Estimates, from a fitted model

Columns: ML-estimated compression modulus [GPa]; ML-estimated melting point [K]; ML-estimated modulus of rigidity [GPa]; ML-estimated enthalpy of formation [eV per atom]; ML-estimated heat conductivity [W/m·K]
TmOs4P12, 197 1800 110 -0.62 6.2
MgSiSb2, 51 950 22 -0.15 10.3
H3VN4, 23.1 520 14 -0.20 3.53
Ho0.18Nb2.82Sn0.9, 156 2000 48 -0.22 7.7
TiZn2Te2, 43.2 1300 25 -0.59 1.68
Cr0.4Mn0.6S, 64 1500 31 -0.93 2.54
Cu(RuSb3)4, 102 1200 56 -0.19 3.17
Ge0.9Ga0.1, 68 750 40 0.00 13.9